Predictions of a model fitted to DFT for possibly hypothetical materials (not first-principles results)

formula  functional  φBn [eV]
Os (0001)/paratellurite-structured TeO2 (101) interface  ML-r2SCAN+rVV10 with HSE06 band edges  2.0